ML estimates for real and hypothetical materials:

Calculations on cubic Ta3V (Pm-3n) with ML-r2SCAN meta-GGA yield a cohesion energy of 7.09 eV atom⁻¹.

With ML-r2SCAN+rVV10, we obtain for trigonal ordered Sr3Tm2Mg0.5Hg1.5MnSn (P3m1) a cohesion energy of 3.12 eV atom⁻¹.

With ML-r2SCAN meta-GGA, we obtain for tetragonal ZrMn4Ga4Al4 (I4/mmm) a cohesion energy of 3.72 eV atom⁻¹.

Calculations on rhombohedral Ti10Hg7N6 (R3m) with ML-r2SCAN meta-GGA yield a cohesion energy of 4.59 eV atom⁻¹.

With ML-r2SCAN meta-GGA, we obtain for trigonal TaAlCo4 (P3m1) a cohesion energy of 5.31 eV atom⁻¹.

Calculations on monoclinic Ag5CuS3 (C2/m) with ML-r2SCAN meta-GGA yield a cohesion energy of 3.10 eV atom⁻¹.

Calculations on C16H16N2 (Pmmn) with ML-r2SCAN+rVV10 yield a cohesion energy of 4.99 eV atom⁻¹.

With ML-r2SCAN meta-GGA, we obtain for orthorhombic LaNiAg2 (Cmcm) a cohesion energy of 3.80 eV atom⁻¹.

Calculations on tetragonal Nb5Rh4Pt (P4/mmm) with ML-r2SCAN meta-GGA yield a cohesion energy of 6.50 eV atom⁻¹.

Calculations on BaRaAl8Se14 (C2) with ML-r2SCAN+rVV10 yield a cohesion energy of 4.27 eV atom⁻¹.

Calculations on monoclinic RbBiCuBr6 (C2) with ML-r2SCAN+rVV10 yield a cohesion energy of 2.71 eV atom⁻¹.

With ML-r2SCAN+rVV10, we obtain for VNi3As3 (Pbca) a cohesion energy of 4.50 eV atom⁻¹.

Calculations on trigonal Y18Ti2Ni33Sb8S6 (P-31m) with ML-r2SCAN meta-GGA yield a cohesion energy of 4.93 eV atom⁻¹.

With ML-r2SCAN meta-GGA, we obtain for triclinic Nb2As4O11 (P-1) a cohesion energy of 5.19 eV atom⁻¹.

Calculations on SrYIr (P21/m) with ML-r2SCAN meta-GGA yield a cohesion energy of 4.84 eV atom⁻¹.

With ML-r2SCAN+rVV10, we obtain for tetragonal SrMn2Te3 (I4/mmm) a cohesion energy of 3.67 eV atom⁻¹.

Calculations on tetragonal Ca7Al8Ag3SbAu3 (P4/mmm) with ML-r2SCAN meta-GGA yield a cohesion energy of 3.47 eV atom⁻¹.

Calculations on triclinic Ra2Sb2O7 (P-1) with ML-r2SCAN meta-GGA yield a cohesion energy of 4.67 eV atom⁻¹.

Calculations on orthorhombic VMoCoPt (Pmmm) with ML-r2SCAN meta-GGA yield a cohesion energy of 5.38 eV atom⁻¹.

Calculations on monoclinic MnSeTe (C2/m) with ML-r2SCAN+rVV10 yield a cohesion energy of 3.48 eV atom⁻¹.

Calculations on YCrB2 (Amm2) with ML-r2SCAN meta-GGA yield a cohesion energy of 5.39 eV atom⁻¹.

Calculations on cubic TiCo4Ir (F-43m) with ML-r2SCAN meta-GGA yield a cohesion energy of 5.37 eV atom⁻¹.

With ML-r2SCAN+rVV10, we obtain for BaZn5Pd6Pt (P-1) a cohesion energy of 3.83 eV atom⁻¹.

Calculations on monoclinic SrCa5Rh6 (Cm) with ML-r2SCAN meta-GGA yield a cohesion energy of 4.03 eV atom⁻¹.